Formula; Symmetry; Functional; Total infrared intensity [km/mol]
Hg3Al14O24; Cm; ML-r2SCAN; 28002
Sr₃CaGe₂O₆; No. 164; ML-r2SCAN; 7841
Cs₂HfSnS₄; No. 19; ML-r²SCAN+rVV10 and PBEsol+U; 2136
Ga₂CuS₄; No. 14; ML-r2SCAN; 1795